Estimates for ideal, clean interfaces

Within ML-predicted r²SCAN+rVV10, a film of ZrN(100) on ScGe(111) is found to have a work of separation (WoS) of 1.9 J/m². Within ML-predicted r²SCAN+rVV10, a film of MoP(10-11) on HgPo(100) is found to have a work of separation (WoS) of 2 J/m².